Output of a DFT surrogate (not first-principles results).

langasite-type Ca$_3$Al$_3$NbSi$_2$O$_{14}$, Ca$_{\mathrm{i}}$ migration, ion charge: 2, path: the easiest by ML-r2SCAN on a learned potential's paths → diffusion energy barrier 0.40 eV
Ca$_2$CdCuS$_4$ [Pmn2$_1$, #31], Ca$_{\mathrm{i}}$ migration, ion charge: 1, path: the easiest by ML-HSE06 on a learned potential's paths → diffusion energy barrier 0.56 eV
RbHg5Cl11 [C2/m], Rb migration by the interstitial mechanism, charge: 1, path: the easiest by ML-HSE06 on a learned potential's paths → diffusion energy barrier 0.57 eV
ordered Mg$_{0.5}$Zn$_{0.5}$Te [Aem2, #39], magnesium vacancy migration, ion charge: 2, path: the easiest by ML-HSE06 on a learned potential's paths → diffusion energy barrier 0.76 eV
BaV$_2$O$_6$ [Pbam, #55], Ba$_{\mathrm{i}}$ migration, ion charge: 2, path: the easiest by ML-HSE06 on a learned potential's paths → diffusion energy barrier 1.74 eV
K$_6$IrRuO$_{10}$ [P1, #1], potassium vacancy migration, ion charge: 2, path: the easiest by ML-r2SCAN on a learned potential's paths → diffusion energy barrier 0.50 eV
SmMgIn [P-62m, #189], In$_{\mathrm{i}}$ migration, path: the easiest by ML-r2SCAN on a learned potential's paths → diffusion energy barrier 0.57 eV
Ca$_2$Y$_2$O$_5$ [Pbam, #55], Ca$_{\mathrm{i}}$ migration, ion charge: 2, path: the easiest by ML-r2SCAN on a learned potential's paths → diffusion energy barrier 0.83 eV
Nb$_3$In [P6$_3$/mmc, #194], niobium vacancy migration, path: the easiest by ML-r2SCAN on a learned potential's paths → diffusion energy barrier 0.91 eV
CsLiMo$_3$O$_{10}$ [Pnma, #62], Li$_{\mathrm{i}}$ migration, ion charge: 1, path: the easiest by ML-HSE06 on a learned potential's paths → diffusion energy barrier 0.51 eV
Ca3Mn2O7 [I4/mmm], Ca migration by the interstitial mechanism, charge: 2, path: the easiest by ML-HSE06 on a learned potential's paths → diffusion energy barrier 0.93 eV
YHgGe [P6$_3$mc, #186], Y$_{\mathrm{i}}$ migration, path: the easiest by ML-r2SCAN on a learned potential's paths → diffusion energy barrier 1.24 eV
In5Cu2PtSe [P-43m], Cu migration by the interstitial mechanism, path: the easiest by ML-r2SCAN on a learned potential's paths → diffusion energy barrier 0.51 eV
K5Nb12O32 [P2/m], O migration by the vacancy mechanism, path: the easiest by ML-r2SCAN on a learned potential's paths → diffusion energy barrier 0.95 eV
InAs [P6$_3$mc, #186], indium vacancy migration, path: the easiest by ML-r2SCAN+rVV10 on a learned potential's paths → diffusion energy barrier 1.38 eV
YNi$_2$As [Pnma, #62], Ni$_{\mathrm{i}}$ migration, path: the easiest by ML-r2SCAN on a learned potential's paths → diffusion energy barrier 0.54 eV